Estimated by a model fitted to DFT

- ordered Hf0.5Zr0.5O2 in Pc, Mg-Lu pair (Mg(Hf)–Lu(Hf)), ordered alloy structure: estimated HSE06 (remark: shallow levels aren't counted) transition level above valence band (0/-1) 0.98 eV
- Ge (germanium), Cl-C pair (Cl(i)–C(i)): ML-predicted HSE06 (remark: shallow levels aren't counted) transition level above valence band (+1/0) 0.38 eV
- β-silicon nitride, O-K pair (O(i)–K(Si)): ML-estimated HSE06 (remark: shallow levels aren't counted) transition level above valence band (-3/-4) 4.01 eV
- C (carbon) in Fd-3m, Fe-Cl pair (Fe(i)–Cl(C)): ML-predicted HSE06 (remark: shallow levels aren't counted) transition level above valence band (-1/-2) 5.21 eV
- hexagonal lanthanum oxide, C-As pair (C(O)–As(O)): ML-predicted HSE06 (remark: shallow levels aren't counted) transition level above valence band (+8/+7) 0.94 eV
- 2H-WSe2 in P63/mmc, Ag on W's site next to S on Se's site: ML-HSE06 (remark: shallow levels aren't counted) transition level above valence band (-1/-2) 0.98 eV
- monoclinic zirconia, Sc-C pair (Sc(Zr)–C(Zr)): ML-predicted HSE06 (remark: shallow levels aren't counted) transition level above valence band (-1/-3) 4.31 eV
- bixbyite indium oxide in Ia-3, H-S pair (H(i)–S(O)): ML-predicted HSE06 (remark: shallow levels aren't counted) transition level above valence band (+3/+1) 1.24 eV
- rhombohedral lanthanum aluminate, Hf-Ca pair (Hf(Al)–Ca(La)): surrogate HSE06 (remark: shallow levels aren't counted) transition level above valence band (+2/+1) 0.02 eV
- hafnon (hafnium silicate), Fe-Zr pair (Fe(i)–Zr(Hf)): ML-estimated HSE06 (remark: shallow levels aren't counted) transition level above valence band (0/-1) 5.94 eV
- α-quartz germanium dioxide in P3_121, Cr-Mg pair (Cr(i)–Mg(Ge)): ML-estimated HSE06 (remark: shallow levels aren't counted) transition level above valence band (0/-1) 4.5 eV
- cassiterite (tin dioxide), S-P pair (S(O)–P(O)): ML-estimated HSE06 (remark: shallow levels aren't counted) transition level above valence band (+1/0) 2.45 eV
- alpha-quartz silica in P3_221, vanadium interstitial defect neighboring a Cu interstitial defect: ML-estimated HSE06 (remark: shallow levels aren't counted) transition level above valence band (+2/+1) 3.61 eV
- 2H-molybdenum disulfide in P6_3/mmc, W-Cu pair (W(Mo)–Cu(Mo)): ML-HSE06 (remark: shallow levels aren't counted) transition level above valence band (-1/-2) 0.74 eV
- tetragonal strontium titanate in I4/mcm, Sb-Ge pair (Sb(Ti)–Ge(Sr)): estimated HSE06 (remark: shallow levels aren't counted) transition level above valence band (+1/-1) 3.29 eV
- CuAu-type In0.5Ga0.5As, Mn-Sn pair (Mn(i)–Sn(Ga)), ordered alloy structure: estimated HSE06 (remark: shallow levels aren't counted) transition level above valence band (+1/0) 0.62 eV
- ceria (CeO2), Cl-Al pair (Cl(O)–Al(Ce)): estimated HSE06 (remark: shallow levels aren't counted) transition level above valence band (+2/0) 0.96 eV
- AlN (aluminum nitride), Zn-W pair (Zn(Al)–W(Al)): estimated HSE06 (remark: shallow levels aren't counted) transition level above valence band (+2/+1) 2.09 eV
- cubic yttrium oxide, Cu-C pair (Cu(i)–C(Y)): ML-estimated HSE06 (remark: shallow levels aren't counted) transition level above valence band (+3/+2) 1.91 eV
- 4H-SiC in P63mc, Au on Si's site next to Ge on Si's site: ML-HSE06 (remark: shallow levels aren't counted) transition level above valence band (0/-1) 0.86 eV
- InGaZnO4 (IGZO) in P2/m, vacancy-Al pair (V(In)–Al(In)), ordered alloy structure: ML-estimated HSE06 (remark: shallow levels aren't counted) transition level above valence band (+1/0) 0.56 eV
- 2H-WS2 in P63/mmc, Se on S's site next to interstitial Fe: surrogate HSE06 (remark: shallow levels aren't counted) transition level above valence band (+2/+1) 0.3 eV
- wurtzite beryllium oxide, vacancy-Nb pair (V(Be)–Nb(Be)): ML-predicted HSE06 (remark: shallow levels aren't counted) transition level above valence band (0/-1) 4.76 eV
- HfO2 in Pca21, interstitial Cu next to interstitial H: estimated HSE06 (remark: shallow levels aren't counted) transition level above valence band (+3/+2) 2.04 eV
- α-Al2O3 in R-3c, vacancy of Al next to interstitial Co: surrogate HSE06 (remark: shallow levels aren't counted) transition level above valence band (-1/-2) 4.8 eV
- InP (indium phosphide), vacancy-La pair (V(In)–La(In)): surrogate HSE06 (remark: shallow levels aren't counted) transition level above valence band (-1/-2) 0.77 eV
- GaN (gallium nitride), Zr-Mo pair (Zr(Ga)–Mo(Ga)): ML-HSE06 (remark: shallow levels aren't counted) transition level above valence band (+1/0) 3.09 eV
- GaAs (gallium arsenide), S-Cl pair (S(As)–Cl(As)): ML-HSE06 (remark: shallow levels aren't counted) transition level above valence band (+3/+1) 0.61 eV
- rutile titanium dioxide, Na-Se pair (Na(i)–Se(O)): ML-HSE06 (remark: shallow levels aren't counted) transition level above valence band (+6/+5) 0.19 eV
- ZnO (zinc oxide), Te-Br pair (Te(O)–Br(O)): ML-HSE06 (remark: shallow levels aren't counted) transition level above valence band (+2/+1) 0.25 eV
- Si (silicon), Zr-Pt pair (Zr(Si)–Pt(Si)): ML-predicted HSE06 (remark: shallow levels aren't counted) transition level above valence band (0/-1) 0.9 eV
- cubic calcium fluoride, Ta-In pair (Ta(Ca)–In(Ca)): ML-estimated HSE06 (remark: shallow levels aren't counted) transition level above valence band (+3/+2) 4.68 eV